# Output of a DFT surrogate for materials that may not exist (not simulated directly)

We ran ML-r²SCAN on amorphous Ta77Ti17Pb6 oxide (remark: a learned potential made the glass) and found that its zero-frequency dielectric constant is 20.9.

When Ba2Ta2TeO10 (P-1) is calculated with ML-r²SCAN, the high-frequency dielectric constant is 3.66.

We ran ML-RPBE on the Fe5 Ge2 (10-11) surface (#166) and found that its adsorption energy of atomic hydrogen at the GGA-RPBE level is -0.49 eV.

When Cu and Nb on each other's sites in Cu1 Nb1 O4 (#140) (charge: 0) is calculated with ML-r²SCAN, the formation energy of a pair of neighbouring anti-site defects is 1.77 eV.

When C1 Se4 Y5 (#139) is calculated with ML-r2SCAN+D4, the B_0 is 86 GPa.

We ran ML-r2SCAN with HSE06's shift on amorphous Ti51Al49 oxide (remark: a learned potential made the glass; this method failed a lab check) and found that its estimated Tauc gap is 4.17 eV.

We ran ML-r²SCAN on a dilute Ti solute in gold (Au) and found that its dissolution energy from the elemental solute is -1.16 eV.

When Gd1 P13 Ra1 (#1) is calculated with ML-r²SCAN, the B_0 is 41.7 GPa.